Surrogate-model predictions for materials that may not exist

1. Zr2CoSi2 (Immm): ML-r2SCAN meta-GGA universal anisotropy index A^U 0.210